Estimates, from a fitted model

compound | ML-estimated incompressibility [GPa]
VNbCr2O8: 120
Ba3HoNbI2O12: 65
CoBr0.6F1.4 (P42/mnm): 53
ZnSO3: 52
Sm7Ga3: 52
Lu5MnGaGeS13: 73
Nb3Sr: 90
Mn1.01Br1.01Fe0.003Ti0.007Si0.98O5: 45
RhRu2 (P63/mmc): 290
Sc2Ni2O5 (Pna21): 180
Ce2Co12Ru7: 190
ZrZnO3 (R-3c): 170
TmGaP: 80
Y2Cr4O15 (P-1): 41
iridium(III) iodide (IrI3): 23
In2Ru: 130